Estimates for ideal, clean interfaces

Sb(0001) on KBr(001) (rock salt structure) | surrogate r2SCAN+rVV10 (remark: this method failed a lab check: a work of adhesion's change between two substrates) | ideal work of separation (W_sep) 0.21 J/m2